Formula	Space group	System	Theory	Remark	Result
monoclinic RhSeCl	P21/c, #14	-	ML-r2SCAN+rVV10	-	hole effective mass mh* 1.7 m₀
tetragonal BaAu2O4	I41/a, #88	Vac_Au center	ML-r2SCAN with HSE06 band edges	further charges may be stable	trap level Et − Ev (0/-1) 1.6 eV
rhombohedral Li3SrTcN3	R-3, #148	-	ML-HSE06 with spin-orbit coupling where it matters, averaged at 300 K, over all directions	-	average hole effective mass (HSE06) 1.9 m₀
Sc2ThN3	P-3m1	-	ML-r2SCAN	-	shear elastic modulus 122 GPa
trigonal magnesium hydroxybromide	P3m1, #156	-	ML-r2SCAN	-	hole effective mass mh* 1.8 m₀
orthorhombic AlBiS3	Cmc21, #36	-	ML-r2SCAN+rVV10, quasi-harmonic to first order	-	mean linear thermal expansion coefficient at 300 K from r2SCAN 11 10⁻⁶/K
hexagonal Zr3Si	P63/mmc, #194	-	ML-r2SCAN, from the Fermi surface	-	⟨ħω_p⟩ 3.4 eV
orthorhombic Mn2Co2Ni2SnAs	Pmmm, #47	(001) surface	ML-r2SCAN	-	surface energy 1.3 J m⁻²